Estimates, from a fitted model

For each compound: ML-estimated volume per atom V₀ [Å³]; ML-estimated thermal conductivity k [W/(m K)]; ML-estimated highest optical phonon frequency [cm-1]
CaMg2Hg2: 24 46.3 229
EuSi4Pd: 18.2 12.9 399
BiFS: 20 1.26 348
Ba3Pr3B4O11: 14.5 1.92 1214
Cs5SrNi4F15: 17.2 1.46 499
Na2H2SO5: 11.4 1.55 2733
Li2Mg5V4O16: 11.0 4.00 919
Eu2Au6P5: 19.9 8.8 327
TbMo2BrO4: 15.1 3.34 676
NbCd2NO3: 13.2 1.98 847
NaYP2O7 [P2_1/c, #14]: 13.3 1.99 1196
FeAs2H4N6Cl2: 13.4 2.85 2428
BaVAs: 25 2.68 270
Cs2NaNdB2O6: 15.9 1.08 1252
AgNa3PbO4: 15.1 1.72 563
Na2MnSiO4: 12.9 2.79 935
PtBr2: 27 3.78 252
OIn2: 19.7 14.2 356
Pb4CeMn3O12: 13.1 1.51 682
Sr2BiSb2F13: 15.3 0.64 531
La5MgCl3O16: 14.5 1.79 925
Mn2Rh [I4/mcm, #140]: 13.8 22.7 273
BaW4N2O16: 14.2 1.59 1310
C3O6Cs8 [P21212]: 27 0.79 1397
Li3Yb3Fe2F18: 12.1 2.27 646
CoH6N2Br2: 12.5 1.63 2792
Ga5Ni: 16.2 37.5 265
CsNaO [I4/mmm, #139]: 22 1.22 344
LaTl3Pd2: 22 17.0 167
Ga8Er7S22: 22 1.76 391
Ce2Co5B4: 11.6 8.5 662
Bi2Co3S2: 17.7 1.46 379